Compound, Symmetry, Case, Method, Remark, Result
AsPO2F6, "P3m1, trigonal", -, ML-DFT-r2SCAN, -, E_form -2.29 eV/atom
K2Na2B10O17, "C2/c, monoclinic", -, "ML-r2SCAN+rVV10, quasi-harmonic to first order", -, α_V/3 at 300 K (r2SCAN) 12.6 ×10⁻⁶ K⁻¹
AgCd2GaS4, "I-42m, tetragonal", hydrogen at an interstitial site (H_i), ML-DFT-HSE06, further charges may be stable, (0/1-) defect level above the top of the valence band 2.06 eV
HfIrGe, P-62m, (11-21) surface, ML-DFT-r2SCAN, -, r²SCAN adsorption energy of F -2.15 eV
RaCa(SO4)2, R-3, at 300 K, ML-DFT-r2SCAN, -, isotopically pure lattice thermal conductivity 1.63 W m⁻¹ K⁻¹
Nb3Au2 on BAs(001), -, -, ML-DFT-r2SCAN, -, interface energy per unit area 0.82 J/m2
BaMo on amorphous SiO2, -, -, ML-DFT-r2SCAN, a learned potential made the glass, work per unit area to separate the interface without relaxation 2.46 J/m2
Ti5Si3(10-10) (P63/mcm) contact on SrMg2N2(10-11) (P-3m1), -, -, ML-r2SCAN+rVV10 with HSE06 band edges, this method failed a lab check, n-type barrier height 0.56 eV
"a-Zr-Nb-Hf-O-N (cation ratio Zr:Nb:Hf = 41:35:24, N/(N+O) = 0.38)", -, -, ML-r2SCAN+rVV10, a learned potential made the glass, ΔE_form -2.64 eV/atom
CaY2Ag3PtS7, "Cm, monoclinic", -, ML-DFT-r2SCAN, -, ρ(300 K) 103 μΩ·cm
C10H8Br4N2Pt, "P21, monoclinic", -, ML-r2SCAN+rVV10, -, estimated bandgap energy 2.06 eV
Zn2Be3Si5N10, I-4, -, ML-DFT-r2SCAN, -, bulk elastic modulus 229 GPa